Properties predicted by machine learning for possibly hypothetical materials (not simulated directly):

With ML-r2SCAN+rVV10, we obtain for P2_13 RuSi(110) on Cmc2_1 Bi2SiO5(110) (remark: this method failed a lab check) a work of interfacial separation of 1.70 J/m2.
Calculations on Rb2Te2Zn [Ibam] with ML-hybrid DFT (HSE06) yield an optical permittivity ε_opt of 4.39.
Calculations on CaInLaSr [F-43m] with ML-DFT (r2SCAN) yield a bulk modulus of 28.5 GPa.
With ML-r2SCAN and r2SCAN+rVV10, we obtain for CsMgP2Sb2Si3 [Amm2] a static k value of 9.8.
With ML-DFT (r2SCAN), we obtain for amorphous silicon boron sodium yttrium oxide (Si0.65B0.15Na0.14Y0.06O1.685) (remark: a learned potential made the glass) a static dielectric constant of 5.10.
Calculations on Fm-3m Ag(111) on a R-3m MgAl2Se4(0001) substrate with ML-r2SCAN+rVV10 with HSE06 band edges (remark: this method failed a lab check) yield an n-type Schottky barrier of 0.29 eV.
With ML-r2SCAN+rVV10, we obtain for AgCd2S4Tl [Pmn2_1] (temperature: 300) an isotropic average of the lattice thermal conductivity tensor at room temperature without isotopic disorder (phonon Boltzmann equation, r2SCAN meta-GGA) of 1.40 W/m-K.
Calculations on the Ge–Al antisite pair in AlFe2Ge [Pm-3m] (charge: 0) with ML-DFT (r2SCAN) yield an antisite pair formation energy (nearby sites) of 0.31 eV.
Calculations on amorphous As-Se-Ge (26 at.% Se and 16 at.% Ge, balance As) with ML-r2SCAN+D3 (remark: a learned potential made the glass) yield a formation energy per atom (ΔE_f) of 0.02 eV/atom.
With ML-DFT (r2SCAN), we obtain for amorphous Mo65Ta24Au11 (remark: a learned potential made the glass) a formation energy per atom (E_form) of 0.25 eV/atom.
With ML-r2SCAN+rVV10, we obtain for the (010) surface of Na2SnGeP2 [Pmc21] (from the bulk band edges) an E_vac − E_VBM of 2.98 eV.
With ML-r2SCAN+rVV10, we obtain for Bi(C4H4As2)(SCAs) [P2_1] (remark: without LO-TO splitting) a highest-frequency Γ mode without LO–TO splitting of 3042 1/cm.
With ML-DFT (r2SCAN), we obtain for CuLa3Mn4O16V4 [Pnma] a predicted band-gap energy of 0.45 eV.
With ML-r2SCAN+rVV10, we obtain for amorphous SrCaON (48.5 at.% Sr, 4.8 at.% Ca, 33.6 at.% O and 13.1 at.% N) (remark: a learned potential made the glass) a formation energy per atom (E_form) of -2.11 eV/atom.
Calculations on Cl6CrMg2 [C2/m] with ML-r2SCAN+U+rVV10 yield an average electron effective mass of 7.0 mₑ.
Calculations on amorphous Si43Ti35Hf22 oxynitride with 49% N with ML-DFT (r2SCAN) (remark: a learned potential made the glass) yield a static dielectric constant of 17.1.
Calculations on the (10-1) surface of Y3Sc2ZnPd2 [C2/m] with ML-DFT (r2SCAN) yield a H2O adsorption energy (r2SCAN) of -1.07 eV.
Calculations on a neutral vacancy on the Tm sublattice (V_Tm) in AuSbTm [C2] (Tm-rich) with ML-r2SCAN+rVV10 yield a formation energy of 3.33 eV.
With ML-hybrid DFT (HSE06), we obtain for RbAsO3 [R-3] an optical permittivity ε_opt of 2.94.
Calculations on the amorphous ZrO2–Zr3Co interface, with 2 O/nm² at the interface with ML-DFT (r2SCAN) (remark: a learned potential made the glass) yield a W_sep (unrelaxed) of 4.04 J/m2.
Calculations on GaHf2Ti [P4/mmm] with ML-DFT (r2SCAN) yield a predicted band-gap energy of 0.00 eV.
With ML-r2SCAN+rVV10, we obtain for N14Ti9V9 [Pmmn] a bulk modulus of 281 GPa.
Calculations on Fe4N3O9Ti4Y2 [R3m] with ML-DFT (r2SCAN) yield a free-carrier plasma frequency of 1.38 eV.
Calculations on NiCu5Zn [Cm] with ML-DFT (r2SCAN) yield a predicted band-gap energy of 0.00 eV.